Machine-learning estimates for known or invented materials (not calculations).

Cu3Be2B3Te8 (P1) (at 300 K) was studied in ML-r²SCAN+rVV10, where its phonon thermal conductivity of the isotopically pure crystal equals 11.9 W/(m·K).

Ca4AsNS (I4mm, No. 107) (evaluated at temperature T = 300 K) was studied in ML-r2SCAN meta-GGA, where its phonon thermal conductivity of the isotopically pure crystal equals 2.19 W/(m·K).

Within ML-r2SCAN meta-GGA, Zn4AgLuSe6 (Fddd, No. 70) (temperature: 300) is found to have an isotopically pure average lattice thermal conductivity at 300 K (r2SCAN, BTE) of 0.90 W/(m·K).

IrCs2Ge3O9 (P63/m, No. 176) (evaluated at temperature T = 300 K) was studied in ML-r2SCAN meta-GGA, where its phonon thermal conductivity of the isotopically pure crystal equals 1.70 W/(m·K).

Mg2CdSb2 (P-3m1, No. 164) was studied in ML-r2SCAN meta-GGA, where its isotopically pure average lattice thermal conductivity at 300 K (r2SCAN, BTE) equals 1.12 W/(m·K).

HgMgTeS (C2, No. 5) was studied in ML-r2SCAN meta-GGA, where its isotopically pure average lattice thermal conductivity at 300 K (r2SCAN, BTE) equals 0.98 W/(m·K).

Within ML-r2SCAN meta-GGA, Cd10AlNaTe11Se (P-1, No. 2) is found to have an isotopically pure average lattice thermal conductivity at 300 K (r2SCAN, BTE) of 1.28 W/(m·K).

Within ML-r2SCAN meta-GGA, Ca7Si9P2PdO32 (Pmmn, No. 59) (evaluated at temperature T = 300 K) is found to have a phonon thermal conductivity of the isotopically pure crystal of 2.20 W/(m·K).

Within ML-r2SCAN meta-GGA, InZnPTe (R3m, No. 160) (evaluated at temperature T = 300 K) is found to have a phonon thermal conductivity of the isotopically pure crystal of 17.1 W/(m·K).

Within ML-r²SCAN+rVV10, SnAl2Se (I-42d, No. 122) (evaluated at temperature T = 300 K) is found to have a phonon thermal conductivity of the isotopically pure crystal of 12.9 W/(m·K).

Cu2SrO2 (I41/amd, No. 141) (evaluated at temperature T = 300 K) was studied in ML-r2SCAN meta-GGA, where its phonon thermal conductivity of the isotopically pure crystal equals 2.42 W/(m·K).

Within ML-r²SCAN+U+rVV10, Tc3AsO4F12 (Pm, No. 6) (evaluated at temperature T = 300 K) is found to have a phonon thermal conductivity of the isotopically pure crystal of 1.32 W/(m·K).

CdCu2GeSe3S (Cm, No. 8) was studied in ML-r2SCAN meta-GGA, where its isotopically pure average lattice thermal conductivity at 300 K (r2SCAN, BTE) equals 4.0 W/(m·K).

Within ML-r2SCAN meta-GGA, Sn3ZnNbCa6Te (P213, No. 198) (evaluated at temperature T = 300 K) is found to have a phonon thermal conductivity of the isotopically pure crystal of 1.02 W/(m·K).

Within ML-r2SCAN meta-GGA, NbAl3O6 (P21/m, No. 11) (evaluated at temperature T = 300 K) is found to have a phonon thermal conductivity of the isotopically pure crystal of 17.5 W/(m·K).

Zn3Al8MgC4N16 (P1, No. 1) was studied in ML-r2SCAN meta-GGA, where its isotopically pure average lattice thermal conductivity at 300 K (r2SCAN, BTE) equals 23.0 W/(m·K).